Estimates for ideal, clean interfaces

the tetragonal titanium diantimonide (110)/hexagonal beryllium oxide (112̄0) interface was studied in ML-predicted r2SCAN+rVV10 (remark: this method failed a lab check: work of separation), where its interfacial work of separation equals 0.3 J m⁻². Within ML-predicted r2SCAN+rVV10, the trigonal silica (101̄0)/orthorhombic BaSiN₂ (010) interface is found to have an interfacial work of separation of 1.2 J m⁻².